Task: estimate the ML-r²SCAN result for As1 Te1 Zr1 (Immm, No. 71).
Answer: unscreened plasma frequency 1.2 eV

Q: What does ML-r²SCAN give for Co1 Ga9 Gd2 Pt1 Sn2 (Cmcm, No. 63)?
A: The unscreened plasma frequency is 3.5 eV.

Task: estimate the ML-r²SCAN result for In1 Nb1 Pt6 Sc3 V1 (R-3m, No. 166).
Answer: unscreened plasma frequency 2.8 eV

Q: What does ML-r²SCAN give for Rh1 Sc1 Y2 (Imm2, No. 44)?
A: The unscreened plasma frequency is 3.1 eV.

Task: estimate the ML-r²SCAN result for Ni9Zn2Ga (P4/mmm).
Answer: unscreened plasma frequency 4.7 eV

Task: estimate the ML-r²SCAN result for Zr2Cu3SiTe5 (Immm).
Answer: unscreened plasma frequency 2.4 eV

Task: estimate the ML-r²SCAN result for LaAg2Al (P63/mmc).
Answer: unscreened plasma frequency 4.1 eV

Q: What does ML-r²SCAN give for ordered V3W0.5Mo0.5 (P4_2/m, No. 84)?
A: The unscreened plasma frequency is 5.3 eV.

Q: What does ML-r²SCAN give for La5Y2MgSn11Rh (R3m)?
A: The unscreened plasma frequency is 2.4 eV.

Q: What does ML-r²SCAN give for Ca6 In15 Mn4 Pt2 Zn9 (Cmm2, No. 35)?
A: The unscreened plasma frequency is 2.8 eV.

Q: What does ML-r²SCAN give for Ge1 S3 Sc4 (Cmmm, No. 65)?
A: The unscreened plasma frequency is 4.3 eV.

Task: estimate the ML-r²SCAN result for Ta6CN2 (Pnnm).
Answer: unscreened plasma frequency 3.5 eV

Task: estimate the ML-r²SCAN result for Mg1 Mo8 N4 Ti4 U3 (Amm2, No. 38).
Answer: unscreened plasma frequency 2.3 eV

Q: What does ML-r²SCAN give for Pb1 Ti8 (I4/mmm, No. 139)?
A: The unscreened plasma frequency is 2.1 eV.

Q: What does ML-r²SCAN give for Au1 Ba1 Bi6 (P4/mmm, No. 123)?
A: The unscreened plasma frequency is 4.5 eV.

Q: What does ML-r²SCAN give for Al1 Ca5 Ni3 Si1 (Pm, No. 6)?
A: The unscreened plasma frequency is 2.9 eV.

Task: estimate the ML-r²SCAN result for Ir5 Mn1 Ru2 (I4/mmm, No. 139).
Answer: unscreened plasma frequency 5.5 eV

Task: estimate the ML-r²SCAN result for Au1 Ir3 Ni6 Sc12 Zn2 (P2_1/m, No. 11).
Answer: unscreened plasma frequency 3.2 eV

Task: estimate the ML-r²SCAN result for Ca3ScHg4 (Pm-3m).
Answer: unscreened plasma frequency 5.1 eV

Q: What does ML-r²SCAN give for Al1 La5 Ru4 (P4/mmm, No. 123)?
A: The unscreened plasma frequency is 4.0 eV.

Task: estimate the ML-r²SCAN result for CaNiIrGa2 (I-4m2).
Answer: unscreened plasma frequency 4.5 eV

Task: estimate the ML-r²SCAN+rVV10 result for Sn4Ge2SbP (Pmma).
Answer: unscreened plasma frequency 4.2 eV

Task: estimate the ML-r²SCAN result for Ge3 Hf3 Ru4 Sc1 Zn1 Zr4 (F-43m, No. 216).
Answer: unscreened plasma frequency 2.4 eV

Q: What does ML-r²SCAN give for La3 Ni2 Y3 (Cmcm, No. 63)?
A: The unscreened plasma frequency is 2.1 eV.

Q: What does ML-r²SCAN give for GdAl2B2 (Fddd)?
A: The unscreened plasma frequency is 3.8 eV.

Q: What does ML-r²SCAN give for HgZnF6 (P-1)?
A: The unscreened plasma frequency is 1.5 eV.

Q: What does ML-r²SCAN give for La5Rh2O12 (C2/m)?
A: The unscreened plasma frequency is 0.6 eV.

Task: estimate the ML-r²SCAN result for Al1 Li1 Si3 (Pnma, No. 62).
Answer: unscreened plasma frequency 2.0 eV

Task: estimate the ML-r²SCAN result for Au1 La7 Pt4 (Cm, No. 8).
Answer: unscreened plasma frequency 2.3 eV

Q: What does ML-r²SCAN give for Zr3Pt2AuNi3 (P-62m)?
A: The unscreened plasma frequency is 3.4 eV.

Task: estimate the ML-r²SCAN result for Cu4 Mn3 Pd4 Sb8 Ti3 (P1, No. 1).
Answer: unscreened plasma frequency 1.9 eV

Task: estimate the ML-r²SCAN+D4, from the Fermi surface result for Au1 Ca4 Mg1 (F-43m, No. 216).
Answer: mean plasma energy ħω_p 2.4 eV